Within ML-r2SCAN, Hf6AgAu (space group I4/mmm) is found to have an interband part of Im ε(ω) at a photon energy of 0.5 eV of 60.